Estimates for ideal, clean interfaces

Formula, Method, Remark, Ideal work of separation [J m-2]
cubic lithium antimonide (100) covered by B2 TbMg(100), ML-estimated r2SCAN+rVV10, this method failed a lab check: work of separation, 1.33
bcc molybdenum(110) covered by fcc lead(110), ML-estimated r2SCAN+rVV10, -, 2.46
I41md NbAs(001) on P4/mmm TaRu(110), ML-estimated r2SCAN+rVV10, -, 5.11
monoclinic HZO(001) [ferroelectric hafnia (100)] covered by tetragonal pentamolybdenum trisilicide (100), ML-estimated r2SCAN+rVV10, this method failed a lab check: work of separation, 1.9
monoclinic zinc diarsenide (100) covered by monoclinic Ni3Sn4(100), ML-estimated r2SCAN+rVV10, this method failed a lab check: work of separation, 1.72
rosiaite-type lead metaantimonate (10-12) covered by tetragonal Pd4Se(001), ML-estimated r2SCAN+rVV10, this method failed a lab check: work of separation, 1.68
rhombohedral Ba2BiSbO6(10-11) covered by cubic rubidium telluride (111), ML-estimated r2SCAN+rVV10, -, 0.79
cubic tantalum nitride (100) covered by tetragonal Ti4O5(001), ML-estimated r2SCAN+rVV10, -, 1.76
zinc-blende zinc telluride (110) covered by fcc gold(100), ML-estimated r2SCAN+rVV10, this method failed a lab check: work of separation, 1.08
cubic zirconia(111) covered by hexagonal Ba4Ta2O9(0001), ML-estimated r2SCAN+rVV10, -, 0.4
hexagonal zinc oxide (10-10) covered by orthorhombic ditungsten carbide (010), ML-estimated r2SCAN+rVV10, this method failed a lab check: work of separation, 2.65
I23 Bi12GeO20(100) on F-43m BeS(100), ML-estimated r2SCAN+rVV10, -, 1.4
monoclinic niobium diantimonide (20-1) covered by anti-ThCr2Si2-type Gd2BiO2(101), ML-estimated r2SCAN+rVV10, -, 1.07
I41md NbAs(001) on P-43m Cu3TaSe4(100), ML-estimated r2SCAN+rVV10, this method failed a lab check: work of separation, 1.72
interface between nickel(111) and scheelite-type barium tungstate (001), ML-estimated r2SCAN+rVV10, this method failed a lab check: a work of adhesion's change between two substrates, 0.74
hexagonal CaIn2P2(10-10) covered by tetragonal lead titanate (210), ML-estimated r2SCAN+rVV10, -, 0.71